Estimated by a model fitted to DFT

Crystal & Symmetry & Case & Method & Result \\
\hline
wurtzite zinc monoxide & No. 186 & Cl-on-O substitution next to a Lu-on-Zn substitution & ML-predicted HSE06 hybrid DFT & E$_{bind}$ for neutral defects (isolated defects minus complex) -0.73 eV \\
rutile SnO2 & P42/mnm & Nb on Sn's site next to interstitial Sn & ML-estimated HSE06 hybrid DFT & E$_{bind}$ for (Nb$_{\mathrm{Sn}}$-Sn$_{\mathrm{i}}$)$^{•••••}$ formed from Nb$_{\mathrm{Sn}}^{•}$ + Sn$_{\mathrm{i}}^{••••}$ (isolated defects minus complex) -0.95 eV \\